According to ML-r2SCAN+rVV10 with HSE06 band edges, Pt (001) on top of rock salt-structured BaO (001) has a barrier height ΦBn of 1.6 eV.
At the ML-r2SCAN+U level, Y and Mn on each other's sites in Mn2 O14 Sb3 Y3 in Cc (charge: 0) shows a site-exchange energy for two neighboring atoms of 0.5 eV.
According to an ML model of the study of a defect (r2SCAN, against HSE06's band edges, with one trapped carrier's self-interaction removed), a Na interstitial in BaTiO3 (barium titanate) in R3m, #160 (remark: further charges may be stable) has a ΔHf of the defect at EF = E_VBM + Eg/2 in its most favorable growth limit of 2.0 eV.
At the ML-r2SCAN meta-GGA level, the Ni-Cu-Sn compound Ni2CuSn4 in R-3m, #166 shows an E_form of -0.1 eV atom⁻¹.
At the ML-r2SCAN meta-GGA level, barium lithium aluminum carbide (BaLiAl3C3) in Pmn2_1, #31 (temperature: 300) shows a direction-averaged phonon thermal conductivity of the isotopically pure crystal at 300 K from the Boltzmann transport equation with r2SCAN of 11 W m⁻¹ K⁻¹.
At the ML-r2SCAN meta-GGA level, a neutral vacancy on the O sublattice in bismuth indium tantalum oxide (BiIn2TaO8) in Cmmm, #65 (under oxygen-rich conditions) shows a ΔEf of 1.5 eV.
According to ML-r2SCAN meta-GGA, the (010) facet of strontium cobalt ruthenium oxide (SrCoRuO5) in P2_1/c, #14 has a specific surface energy of 0.9 J m⁻².
According to ML-HSE06 hybrid DFT, barium molybdenum oxide (Ba3MoO6) in R-3, #148 (remark: without LO-TO splitting) has a highest Γ-point phonon frequency of 757 cm-1.
At the ML-r2SCAN+rVV10 level, Ga2O3–SnO2–ZnO–In2O3 glass (28.8 mol% Ga2O3, 31.5 mol% SnO2, 31.5 mol% ZnO, 8.2 mol% In2O3) (remark: a learned potential made the glass) shows a formation energy of -1.8 eV atom⁻¹.
According to ML-r2SCAN and r2SCAN+rVV10, barium strontium cadmium selenide (BaSrCdSe3) in Cmcm, #63 has a static dielectric constant ε0 of 12.
According to ML-r2SCAN+rVV10 with HSE06 band edges, BN (110) (F-43m) deposited on La2O3 (0001) (P-3m1) has a valence band offset (BN relative to La2O3) of 0.4 eV.
At the ML-r2SCAN meta-GGA level, magnesium zinc nitride (Mg2ZnN2) in I4/mmm, #139 shows a r2SCAN-calculated ε_inf of 6.0.